Estimates for ideal, clean interfaces

ML-predicted r²SCAN+rVV10 predicts that Ibam V₆Si₅(010) covered by I4/mmm TiAl₃(101) has a work of separation W_sep of 3.56 J m-2.
ML-predicted r²SCAN+rVV10 gives Pmn21 TaIrTe4(001) on Fm-3m PbF2(110) (remark: this method failed a lab check: work of separation) a work of separation W_sep of 0.25 J m-2.
ML-predicted r²SCAN+rVV10 gives I4/m Hf5Te4(100) on R-3m GeSb2Te4(0001) (remark: this method failed a lab check: work of separation) a work of separation W_sep of 0.41 J m-2.
ML-predicted r²SCAN+rVV10 predicts that P4/mmm FePd(101) on I4/mmm Rb2HgO2(001) (remark: this method failed a lab check: work of separation) has a work of separation W_sep of 0.46 J m-2.
ML-predicted r²SCAN+rVV10 gives P63/mmc Cr2AlC(0001) on P3221 SiO2(01-11) (remark: this method failed a lab check: work of separation) a work of separation W_sep of 2.37 J m-2.
ML-predicted r²SCAN+rVV10 predicts that Fm3̄m KBr(100) covered by I4/mmm NbGa₃(001) (remark: this method failed a lab check: work of separation) has a work of separation W_sep of 0.34 J m-2.
ML-predicted r²SCAN+rVV10 gives P6̄2m NaO(101̄0) covered by P4̄3m Cu₃NbS₄(110) a work of separation W_sep of 0.9 J m-2.
ML-predicted r²SCAN+rVV10 predicts that P3̄m1 MgO₂H₂(0001) covered by I4/mcm Hf₂Ge(101) (remark: this method failed a lab check: work of separation) has a work of separation W_sep of 0.73 J m-2.